Approximate values from a learned model for known or invented materials (not simulated directly)

With an ML model of a learned potential, we obtain for amorphous (SiO₂)₀.₆₅₁(La₂O₃)₀.₁₆₃(MgO)₀.₁₈₆ a volumetric mass density of 3.7 g/cm3.

With an ML model of a learned potential, we obtain for amorphous Se77Mg23 oxynitride with 9% N a volumetric mass density of 3.6 g/cm3.

With an ML model of a learned potential, we obtain for amorphous Si₀.₉₆Ta₀.₀₄O₁.₂₉₉N₀.₄₈₁ a volumetric mass density of 2.8 g/cm3.

With an ML model of a learned potential, we obtain for amorphous Ge26As15S59 a volumetric mass density of 2.9 g/cm3.

Calculations on amorphous Si₀.₆Y₀.₂₄Al₀.₁₆O₁.₄₉₄N₀.₂₀₄ with an ML model of a learned potential yield a volumetric mass density of 3.2 g/cm3.

Calculations on amorphous (Al₂O₃)₀.₅₆₅(La₂O₃)₀.₂₈₇(SiO₂)₀.₁₄₈ with an ML model of a learned potential yield a volumetric mass density of 4.1 g/cm3.

Calculations on amorphous Ge37Si16Sb13Se25Te9 with an ML model of a learned potential yield a volumetric mass density of 4.6 g/cm3.

Calculations on amorphous Mg₁₃As₁₄Sb₁₃Se₆₀ with an ML model of a learned potential yield a volumetric mass density of 4.5 g/cm3.

With an ML model of a learned potential, we obtain for amorphous Mg₀.₅₇Si₀.₃₃Ta₀.₁O₁.₃₀₉N₀.₁₁₄ a volumetric mass density of 3.6 g/cm3.

Calculations on amorphous Si₀.₅₆Al₀.₃₆Ti₀.₀₈O₁.₆₃₅N₀.₁₂₃ with an ML model of a learned potential yield a volumetric mass density of 2.5 g/cm3.

Calculations on amorphous (SiO₂)₀.₇₇₉(Al₂O₃)₀.₁₆₃(SrO)₀.₀₅₈ with an ML model of a learned potential yield a volumetric mass density of 2.4 g/cm3.

Calculations on amorphous Te₂₇S₇₃ with an ML model of a learned potential yield a volumetric mass density of 3.3 g/cm3.

Calculations on amorphous Si₀.₅Y₀.₅O₀.₉₆₈N₀.₅₂₁ with an ML model of a learned potential yield a volumetric mass density of 4.1 g/cm3.

With an ML model of a learned potential, we obtain for amorphous Ge₁₈Te₈₂ a volumetric mass density of 5.4 g/cm3.

With an ML model of a learned potential, we obtain for amorphous Ga₄₈Ge₁₀S₄₂ a volumetric mass density of 3.9 g/cm3.

Calculations on amorphous (SiO₂)₀.₈₂(SrO)₀.₁₈ with an ML model of a learned potential yield a volumetric mass density of 2.6 g/cm3.

Calculations on amorphous Ga₂₃Ge₆Te₇₁ with an ML model of a learned potential yield a volumetric mass density of 5.3 g/cm3.

With an ML model of a learned potential, we obtain for amorphous (SrO)₀.₅₂(Al₂O₃)₀.₂₁₃(Ta₂O₅)₀.₁₂(SiO₂)₀.₁₄₇ a volumetric mass density of 4.5 g/cm3.

With an ML model of a learned potential, we obtain for amorphous Si70La16Ta14 oxynitride with 33% N a volumetric mass density of 4.2 g/cm3.

Calculations on amorphous Sb18Ga12As21Se49 with an ML model of a learned potential yield a volumetric mass density of 4.9 g/cm3.

Calculations on amorphous Y41La35Se24 oxide with an ML model of a learned potential yield a volumetric mass density of 5.2 g/cm3.

With an ML model of a learned potential, we obtain for amorphous Ge₁₆As₆Se₇₈ a volumetric mass density of 4.0 g/cm3.

Calculations on amorphous Ge₂₀As₁₇Te₆₃ with an ML model of a learned potential yield a volumetric mass density of 5.3 g/cm3.

With an ML model of a learned potential, we obtain for amorphous As88Y12 oxide a volumetric mass density of 3.7 g/cm3.

With an ML model of a learned potential, we obtain for amorphous As₆Sb₂₃Te₅₁Se₂₀ a volumetric mass density of 5.7 g/cm3.

Calculations on amorphous Te51Ga12Sb3S34 with an ML model of a learned potential yield a volumetric mass density of 4.8 g/cm3.

Calculations on amorphous Ge₃₄Te₅₁Se₁₅ with an ML model of a learned potential yield a volumetric mass density of 5.1 g/cm3.

With an ML model of a learned potential, we obtain for amorphous Ge₂₃As₂₇Te₅₀ a volumetric mass density of 5.2 g/cm3.

With an ML model of a learned potential, we obtain for amorphous Si56Al37La7 oxynitride with 36% N a volumetric mass density of 3.1 g/cm3.

Calculations on amorphous Ge₇Sb₁₈S₇₅ with an ML model of a learned potential yield a volumetric mass density of 3.1 g/cm3.

With an ML model of a learned potential, we obtain for amorphous Si75Sc25 oxynitride with 17% N a volumetric mass density of 2.7 g/cm3.

With an ML model of a learned potential, we obtain for amorphous Ge₅Si₂₀Se₃₆S₃₉ a volumetric mass density of 2.5 g/cm3.